* Fe2UO6 (#162), for T = 300 K: ML-r²SCAN+U median velocity of the phonons responsible for heat conduction 3.0 km s⁻¹
* BaSrB2O5 (#14): ML-r²SCAN energy spacing of the two uppermost valence bands 0.00 eV